Machine-learning estimates, not calculations

ML-predicted r²SCAN+rVV10 run on P-4m2 AlInAs2(100) [zincblende (110)] on P42/mnm RuIn3(101) finished: separation work = 1.5 J/m²
ML-predicted r²SCAN+rVV10 run on film of cubic LaRh2 (110) on trigonal SiO2 (10-10) (remark: this method failed a lab check: work of separation) finished: separation work = 2.8 J/m²
ML-predicted r²SCAN+rVV10 run on film of L12 Ni3Si (110) on chalcopyrite CuAlTe2 (110) (remark: this method failed a lab check: work of separation) finished: separation work = 2.5 J/m²
ML-predicted r²SCAN+rVV10 run on film of hexagonal LaCu2 (0001) on hexagonal Li3As (10-10) (remark: this method failed a lab check: work of separation) finished: separation work = 1.3 J/m²
ML-predicted r²SCAN+rVV10 run on film of face-centered cubic Ag (110) on cubic HfPdSn (100) (remark: this method failed a lab check: work of separation) finished: separation work = 2.1 J/m²
ML-predicted r²SCAN+rVV10 run on film of cubic Nb3Sn (100) on monoclinic BiVO4 (010) (remark: this method failed a lab check: work of separation) finished: separation work = 2.7 J/m²
ML-predicted r²SCAN+rVV10 run on Im-3m W(110) on Fd-3m LaRu2(100) finished: separation work = 4.7 J/m²
ML-predicted r²SCAN+rVV10 run on film of cubic ZnS (100) on monoclinic BiO2 (100) finished: separation work = 1.4 J/m²